Task: estimate the ML-r²SCAN result for BaYCuO₃ [Cmcm, orthorhombic].
Answer: electron band mass 0.95 m0

Task: estimate the ML-r2SCAN+U result for Mn5Fe2O8 [P1].
Answer: electron band mass 1.42 m0

Q: What does ML-r2SCAN+rVV10 give for CsInSb [C2/m]?
A: The electron band mass is 0.258 m0.

Q: What does ML-r2SCAN+rVV10 give for Rb₂TlYBr₆ [P2₁/c, monoclinic]?
A: The electron band mass is 1.48 m0.

Q: What does ML-r²SCAN give for GaSnF₅ [Immm, orthorhombic]?
A: The electron band mass is 0.73 m0.

Task: estimate the ML-r²SCAN result for SrLa₃Ti₃O₉F₅ [C2/m, monoclinic].
Answer: electron band mass 2.06 m0

Task: estimate the ML-r²SCAN result for K2Cu(CO3)2 [C2/m].
Answer: electron band mass 4.9 m0

Task: estimate the ML-r2SCAN+rVV10 result for RbUOBr₄ [C2/m, monoclinic].
Answer: electron band mass 16.6 m0

Task: estimate the ML-r2SCAN+U+rVV10 result for Fr₂MnCl₅ [I4mm, tetragonal].
Answer: electron band mass 5.1 m0

Q: What does ML-r2SCAN+rVV10 give for C₁₂H₁₂N₄ [C2/c, monoclinic]?
A: The electron band mass is 3.0 m0.

Task: estimate the ML-r²SCAN result for LaHTe [P6̄m2, hexagonal].
Answer: electron band mass 0.38 m0

Q: What does ML-r2SCAN+rVV10 give for B₁₀H₈CdCl₂O₄S [P4̄2₁m, tetragonal]?
A: The electron band mass is 1.27 m0.

Task: estimate the ML-r²SCAN result for SrGaAsO₅ [P3₁21, trigonal].
Answer: electron band mass 0.41 m0

Q: What does ML-HSE06 with spin-orbit coupling where it matters, over all directions give for Sr₂Ge₃SnO₁₀ [Pc, monoclinic]?
A: The electron band mass is 0.41 m0.

Q: What does ML-r²SCAN give for BaRaY₄O₈ [Pmc2₁, orthorhombic]?
A: The electron band mass is 0.69 m0.

Task: estimate the ML-r2SCAN+U result for CaNiTaO(PO4)2 [Pm].
Answer: electron band mass 5.9 m0

Task: estimate the ML-r2SCAN+rVV10 result for C12H28Sb6NiS2 [P-1].
Answer: electron band mass 1.76 m0

Q: What does ML-r2SCAN+rVV10 give for Rb2AuGa [R-3c]?
A: The electron band mass is 0.44 m0.

Q: What does ML-r²SCAN give for Al₂(SeO₃)₃ [P6₃/m, hexagonal]?
A: The electron band mass is 1.79 m0.

Q: What does ML-r2SCAN+rVV10 give for SiH4CO12 [P-3m1]?
A: The electron band mass is 2.75 m0.

Task: estimate the ML-r²SCAN result for gunningite (ZnSO₄·H₂O).
Answer: electron band mass 0.50 m0

Task: estimate the ML-r2SCAN+rVV10 result for P₁₂H₁₅FN₂OS [P1̄, triclinic].
Answer: electron band mass 3.4 m0

Task: estimate the ML-r²SCAN result for Pr₃Sc₃Si₂SnO₁₅ [P2₁/m, monoclinic].
Answer: electron band mass 1.03 m0

Task: estimate the ML-r²SCAN result for Cs3SrCu2(SON)7 [I-42m].
Answer: electron band mass 7.7 m0